fcc Cu(100) on cubic RuGe(110)
functional: ML-r²SCAN+rVV10 with HSE06 band edges
remark: this method failed a lab check
electron barrier: 0.4 eV

P63/mmc PtSb(10-10) on Cmc21 Ca3Ti2O7(100)
functional: ML-r²SCAN+rVV10 with HSE06 band edges
remark: this method failed a lab check
electron barrier: 1.2 eV

orthorhombic Y3Ge4(001) on monoclinic Li3TaO4(001)
functional: ML-r²SCAN+rVV10 with HSE06 band edges
remark: this method failed a lab check
electron barrier: 1.5 eV

P6/mmm YSi2(10-11) on C2/m NiPS3(001)
functional: ML-r²SCAN+rVV10 with HSE06 band edges
remark: this method failed a lab check
electron barrier: 0.7 eV

bcc Nb(110) on γ-Bi2MoO6(100)
functional: ML-r²SCAN+rVV10 with HSE06 band edges
remark: this method failed a lab check
electron barrier: 0.2 eV

orthorhombic CrB(010) on orthorhombic BaCO3(101), lattice match 2
functional: ML-r²SCAN+rVV10 with HSE06 band edges
remark: this method failed a lab check
electron barrier: 2.0 eV

orthorhombic CoB(210) on orthorhombic GeAsSe(001)
functional: ML-r²SCAN+rVV10 with HSE06 band edges
remark: this method failed a lab check
electron barrier: 1.0 eV

1T-PtTe2(0001) on tetragonal SrWO4(001), lattice match 4
functional: ML-r²SCAN+rVV10 with HSE06 band edges
remark: this method failed a lab check
electron barrier: 2.1 eV

P-6m2 WC(10-10) on Fm-3m NaCl(100)
functional: ML-r²SCAN+rVV10 with HSE06 band edges
remark: this method failed a lab check
electron barrier: 4.4 eV

P4/mmm FePt(001) on P-3m1 BaMg2Sb2(0001)
functional: ML-r²SCAN+rVV10 with HSE06 band edges
remark: this method failed a lab check
electron barrier: 0.3 eV

orthorhombic CaAg(010) on rock-salt LiI(111)
functional: ML-r²SCAN+rVV10 with HSE06 band edges
remark: this method failed a lab check
electron barrier: 1.1 eV

CuAl2-type FeSn2(100) on cubic LiBr(110)
functional: ML-r²SCAN+rVV10 with HSE06 band edges
remark: this method failed a lab check
electron barrier: 2.9 eV

P6/mmm YGa2(11-20) on Pnma SrSnO3(010)
functional: ML-r²SCAN+rVV10 with HSE06 band edges
remark: this method failed a lab check
electron barrier: 0.1 eV

Pm-3m FeRh(110) on C2/c LaNbO4(110)
functional: ML-r²SCAN+rVV10 with HSE06 band edges
remark: this method failed a lab check
electron barrier: 2.0 eV

fcc Pt(100) on orthorhombic BaCl2(100)
functional: ML-r²SCAN+rVV10 with HSE06 band edges
remark: this method failed a lab check
electron barrier: 3.1 eV

Immm Ti3B4(001) on R-3m SrCN2(01-12)
functional: ML-r²SCAN+rVV10 with HSE06 band edges
remark: this method failed a lab check
electron barrier: 0.9 eV

tetragonal TaMoN(001) on rhombohedral CuInO2(01-12)
functional: ML-r²SCAN+rVV10 with HSE06 band edges
remark: this method failed a lab check
electron barrier: 0.1 eV

orthorhombic FeAl6(100) on monoclinic B4C(010)
functional: ML-r²SCAN+rVV10 with HSE06 band edges
remark: this method failed a lab check
electron barrier: 2.1 eV

orthorhombic V3B4(110) on β-ZrMo2O8(001)
functional: ML-r²SCAN+rVV10 with HSE06 band edges
remark: this method failed a lab check
electron barrier: 0.5 eV

Pm-3m ZrRh3(111) on C2/c SrSiO3(11-1)
functional: ML-r²SCAN+rVV10 with HSE06 band edges
remark: this method failed a lab check
electron barrier: 2.0 eV

P213 CoSi(110) on P63/mmc BaNiO3(11-20)
functional: ML-r²SCAN+rVV10 with HSE06 band edges
remark: this method failed a lab check
electron barrier: 0.4 eV

cubic CoSi(110) on orthorhombic SrN6(011)
functional: ML-r²SCAN+rVV10 with HSE06 band edges
remark: this method failed a lab check
electron barrier: 2.2 eV

tetragonal FePd(001) on hexagonal ZnS(0001)A [4H polytype]
functional: ML-r²SCAN+rVV10 with HSE06 band edges
remark: this method failed a lab check
electron barrier: 1.7 eV

L12 HfIr3(100) on trigonal Er2O2Se(01-11)
functional: ML-r²SCAN+rVV10 with HSE06 band edges
remark: this method failed a lab check; 4f levels left out
electron barrier: 1.4 eV

CrB-type NiB(010) on xenotime TbPO4(100)
functional: ML-r²SCAN+rVV10 with HSE06 band edges
remark: this method failed a lab check; 4f levels left out
electron barrier: 3.8 eV

NiAs-type RhTe(10-10) on rhombohedral CaMgC2O6(10-11)
functional: ML-r²SCAN+rVV10 with HSE06 band edges
remark: this method failed a lab check
electron barrier: 4.1 eV

hexagonal NiSb(10-11) on cubic InSb(110)
functional: ML-r²SCAN+rVV10 with HSE06 band edges
remark: this method failed a lab check
electron barrier: -0.1 eV

cubic LaRu2(111) on orthorhombic AlInN2(010) [wurtzite (10-10)]
functional: ML-r²SCAN+rVV10 with HSE06 band edges
remark: this method failed a lab check
electron barrier: 0.7 eV

Fm-3m TiN(100) on R-3m RbTbSe2(0001)
functional: ML-r²SCAN+rVV10 with HSE06 band edges
remark: this method failed a lab check; 4f levels left out
electron barrier: 2.4 eV

fcc Ag(100) on tetragonal Sr3SiO5(101)
functional: ML-r²SCAN+rVV10 with HSE06 band edges
remark: this method failed a lab check
electron barrier: 2.8 eV

cubic SrTl(110) on cubic Ge(111)
functional: ML-r²SCAN+rVV10 with HSE06 band edges
remark: this method failed a lab check
electron barrier: 0.6 eV

Fm-3m Cu(100) on R-3c Ga2O3(0001)
functional: ML-r²SCAN+rVV10 with HSE06 band edges
remark: this method failed a lab check
electron barrier: 1.5 eV